Machine-learning estimates, not calculations

α-V₂C(110) on a sillenite bismuth silicon oxide (110) substrate by estimated r²SCAN+rVV10 (remark: this method failed a lab check: work of separation) => ideal work of separation (W_sep) 3.55 J m-2
Fd-3m LaMg2(100) on P-4m2 CdZnTe2(001) [zincblende (100)] by estimated r²SCAN+rVV10 (remark: this method failed a lab check: work of separation) => ideal work of separation (W_sep) 1.81 J m-2
bcc molybdenum(100) on an orthorhombic copper germanium telluride (010) substrate by estimated r²SCAN+rVV10 => ideal work of separation (W_sep) 2.75 J m-2
bcc molybdenum(110) on a B2 HoRh(110) substrate by estimated r²SCAN+rVV10 => ideal work of separation (W_sep) 3.54 J m-2
Fd-3m Fe3O4(100) on P4/mmm SrNb4O6(001) by estimated r²SCAN+rVV10 => ideal work of separation (W_sep) 1.91 J m-2
Cmcm CaTi2O4(021) on Pm-3m TbHg(110) by estimated r²SCAN+rVV10 => ideal work of separation (W_sep) 2.73 J m-2
fcc platinum(100) on a rhombohedral thallium bismuth sulfide (011̄2) substrate by estimated r²SCAN+rVV10 (remark: this method failed a lab check: work of separation) => ideal work of separation (W_sep) 2.26 J m-2
WC-type molybdenum phosphide (101̄0) on a rhombohedral bismuth ferrite (112̄0) substrate by estimated r²SCAN+rVV10 (remark: this method failed a lab check: work of separation) => ideal work of separation (W_sep) 1.47 J m-2
Pmmn Cu3Al(100) on Pm-3m CoGa(111) by estimated r²SCAN+rVV10 => ideal work of separation (W_sep) 3.41 J m-2
fcc lead(111) on a cubic Pd₁₆S₇(110) substrate by estimated r²SCAN+rVV10 => ideal work of separation (W_sep) 2.24 J m-2
orthorhombic perovskite sodium magnesium fluoride (010) on a cubic copper tantalum selenide (110) substrate by estimated r²SCAN+rVV10 => ideal work of separation (W_sep) 0.41 J m-2
rhombohedral diyttrium carbide (0001) on a hexagonal YCu₅(101̄0) substrate by estimated r²SCAN+rVV10 => ideal work of separation (W_sep) 2.72 J m-2
hafnium(0001)/C49-structured titanium disilicide (001) by estimated r²SCAN+rVV10 (remark: this method has passed no lab check, and failed one on pairs that react) => separation work 4.07 J m-2
fcc gold(111) on a cubic YPd₃(100) substrate by estimated r²SCAN+rVV10 => ideal work of separation (W_sep) 3.01 J m-2
monoclinic scandium niobate (010) on a hexagonal gallium nitride (101̄0) substrate by estimated r²SCAN+rVV10 => ideal work of separation (W_sep) 1.91 J m-2
hexagonal molybdenum mononitride (101̄0) on a hexagonal NbAu₂(112̄0) substrate by estimated r²SCAN+rVV10 => ideal work of separation (W_sep) 3.39 J m-2